Surrogate-model predictions

* LaCd (110) deposited on VNi3 (101): ML-estimated r2SCAN+rVV10 work of separation 3.52 J/m²